Estimated by a model fitted to DFT

We ran ML-r2SCAN+rVV10 on rhombohedral HgIn(11-20)/cubic CsF(100) (remark: this method failed a lab check: work of separation) and found that its work of separation is 0.36 J/m².

We ran ML-r2SCAN+rVV10 on cubic Cu3Au(110)/B32 LiGa(111) and found that its work of separation is 2.2 J/m².

We ran ML-r2SCAN+rVV10 on Fm-3m Au(111) on I41/amd MoB(001) and found that its work of separation is 2.73 J/m².

When Pm-3m PdCu3(111) on Fm-3m PbSe(100) is calculated with ML-r2SCAN+rVV10 (remark: this method failed a lab check: work of separation), the work of separation is 1.44 J/m².